Surrogate-model predictions

[surrogate r2SCAN+rVV10] ZrSi(010)/NbSb2(20-1) interface: work of separation = 1.7 J/m²
[surrogate r2SCAN+rVV10] P21212 Pd7Se4(010) on Pnma Ca2GeO4(100) (remark: this method failed a lab check: work of separation): work of separation = 1.1 J/m²
[surrogate r2SCAN+rVV10] Fm-3m GeTe(100) on Pnma SrHfO3(010): work of separation = 0.9 J/m²
[surrogate r2SCAN+rVV10] Tl2PtCl6(110)/Ca3SnO(110) interface: work of separation = 1.8 J/m²